Surrogate-model predictions

With surrogate r2SCAN+rVV10, we obtain for an orthorhombic Sb2Se3(100)/tetragonal CdSnAs2(100) stack a work of separation per unit area of 0.45 J m⁻².
Calculations on a cubic SrTiO3(100)/rhombohedral CdCl2(0001) stack with surrogate r2SCAN+rVV10 yield a work of separation per unit area of 0.36 J m⁻².
With surrogate r2SCAN+rVV10, we obtain for a rock-salt ErAs(100)/monoclinic CuAl(10-1) stack a work of separation per unit area of 1.7 J m⁻².
With surrogate r2SCAN+rVV10, we obtain for I4/mmm Gd2BiO2(103) on Fm-3m VH2(111) a work of separation per unit area of 1.13 J m⁻².
Calculations on P4/nmm Ta2Se(001) on F-43m AlP(100) with surrogate r2SCAN+rVV10 (remark: this method failed a lab check: work of separation) yield a work of separation per unit area of 0.39 J m⁻².
With surrogate r2SCAN+rVV10, we obtain for a cubic SrTiO3(100)/cubic BaTe(100) stack a work of separation per unit area of 0.67 J m⁻².
Calculations on a tetragonal SnO2(110)/monoclinic CuNbO3(110) stack with surrogate r2SCAN+rVV10 yield a work of separation per unit area of 1.75 J m⁻².
With surrogate r2SCAN+rVV10, we obtain for Ia-3 Sc2O3(100) on Cmcm SnSe(010) a work of separation per unit area of 0.78 J m⁻².
With surrogate r2SCAN+rVV10, we obtain for a C15 HfMo2(100)/tetragonal Cu2CdSiTe4(001) stack (remark: this method failed a lab check: work of separation) a work of separation per unit area of 2.67 J m⁻².
Calculations on a hexagonal ZrNi3(10-10)/tetragonal MgAs4(101) stack with surrogate r2SCAN+rVV10 (remark: this method failed a lab check: work of separation) yield a work of separation per unit area of 2.22 J m⁻².
Calculations on a cubic CoSi2(111)/orthorhombic Ti6Ge5(011) stack with surrogate r2SCAN+rVV10 yield a work of separation per unit area of 3.42 J m⁻².
Calculations on a bcc Li(110)/monoclinic ZrS3(001) stack with surrogate r2SCAN+rVV10 (remark: this method failed a lab check: work of separation) yield a work of separation per unit area of 1.97 J m⁻².